Neural-network predictions for materials that may not exist (not calculations).

Task: estimate the ML-r²SCAN result for ZrRuAl2 (P6/mmm).
Answer: R(450 nm) 47.8 %